Learned estimates of DFT results for known or invented materials.

## ScInO3 (space group Ibca)
ML-r2SCAN results
vibrational Helmholtz free energy at 50 K: 64 meV per atom

## Sc5AuS4 (space group I4/m)
ML-r2SCAN+rVV10 results
bulk modulus under hydrostatic loading: 101 GPa